Surrogate-model predictions

Cmcm HfSi2(021) on P63/mmc MnSb(10-10)
functional: ML-estimated r2SCAN+rVV10
work per unit area to separate the interface into two free surfaces: 1.72 J m⁻²

SrMg (110)/PdGe (101) stack
functional: ML-estimated r2SCAN+rVV10
work per unit area to separate the interface into two free surfaces: 2.05 J m⁻²

P-6m2 MoP(10-10) on P42/mnm IrO2(100)
functional: ML-estimated r2SCAN+rVV10
work per unit area to separate the interface into two free surfaces: 2.72 J m⁻²

ErAs (100)/AgScO₂ (0001) stack
functional: ML-estimated r2SCAN+rVV10
remark: this method failed a lab check: work of separation
work per unit area to separate the interface into two free surfaces: 1.67 J m⁻²

NaErS₂ (0001)/YOF (0001) stack
functional: ML-estimated r2SCAN+rVV10
work per unit area to separate the interface into two free surfaces: 0.31 J m⁻²

YB₂ (101̄1)/CuSe₂ (010) stack
functional: ML-estimated r2SCAN+rVV10
work per unit area to separate the interface into two free surfaces: 2.41 J m⁻²

Nb₂AlC (0001)/MgSiAs₂ (100) stack
functional: ML-estimated r2SCAN+rVV10
remark: this method failed a lab check: work of separation
work per unit area to separate the interface into two free surfaces: 3.42 J m⁻²

ZrRu (100)/PbBrF (001) stack
functional: ML-estimated r2SCAN+rVV10
remark: this method failed a lab check: work of separation
work per unit area to separate the interface into two free surfaces: 1.57 J m⁻²

In (001)/TiSi (210) stack
functional: ML-estimated r2SCAN+rVV10
work per unit area to separate the interface into two free surfaces: 1.47 J m⁻²

hexagonal NbN (101̄0)/BaZnO₂ (011̄2) stack
functional: ML-estimated r2SCAN+rVV10
remark: this method failed a lab check: work of separation
work per unit area to separate the interface into two free surfaces: 1.45 J m⁻²

RuSb₂ (010)/Ge (100) stack
functional: ML-estimated r2SCAN+rVV10
work per unit area to separate the interface into two free surfaces: 1.76 J m⁻²

Pd (110)/ZrSi (010) stack
functional: ML-estimated r2SCAN+rVV10
work per unit area to separate the interface into two free surfaces: 3.68 J m⁻²

Li (100)/NiTiO₃ (101̄1) stack
functional: ML-estimated r2SCAN+rVV10
remark: this method failed a lab check: work of separation
work per unit area to separate the interface into two free surfaces: 1.87 J m⁻²

Au (100)/HgIn (011̄2) stack
functional: ML-estimated r2SCAN+rVV10
work per unit area to separate the interface into two free surfaces: 1.97 J m⁻²

Fm-3m CoSi2(111) on P63/mmc LiO(10-10)
functional: ML-estimated r2SCAN+rVV10
remark: this method failed a lab check: work of separation
work per unit area to separate the interface into two free surfaces: 0.69 J m⁻²

ZrMo₂O₈ (201̄)/Cu₂CdSiSe₄ (010) stack
functional: ML-estimated r2SCAN+rVV10
work per unit area to separate the interface into two free surfaces: 0.52 J m⁻²

Hf₂Si (101)/VNi₃ (001) stack
functional: ML-estimated r2SCAN+rVV10
work per unit area to separate the interface into two free surfaces: 4.08 J m⁻²

Ru (101̄1)/Ca₃SnO (110) stack
functional: ML-estimated r2SCAN+rVV10
remark: this method failed a lab check: work of separation
work per unit area to separate the interface into two free surfaces: 1.96 J m⁻²

Ni₃Si (111)/CuAl₂ (110) stack
functional: ML-estimated r2SCAN+rVV10
work per unit area to separate the interface into two free surfaces: 3.87 J m⁻²

BaZnF₄ (110)/Te (101̄0) stack
functional: ML-estimated r2SCAN+rVV10
work per unit area to separate the interface into two free surfaces: 0.27 J m⁻²

Pm-3m TiRe(100) on P-4m2 HgCdTe2(001) [zincblende (100)]
functional: ML-estimated r2SCAN+rVV10
remark: this method failed a lab check: work of separation
work per unit area to separate the interface into two free surfaces: 2.08 J m⁻²

Ca (110)/MgF₂ (100) stack
functional: ML-estimated r2SCAN+rVV10
remark: this method failed a lab check: work of separation
work per unit area to separate the interface into two free surfaces: 0.55 J m⁻²

CsICl₂ (011̄2)/ZnGeP₂ (101) stack
functional: ML-estimated r2SCAN+rVV10
work per unit area to separate the interface into two free surfaces: 0.61 J m⁻²

Ge (110)/ErAuSn (110) stack
functional: ML-estimated r2SCAN+rVV10
work per unit area to separate the interface into two free surfaces: 1.97 J m⁻²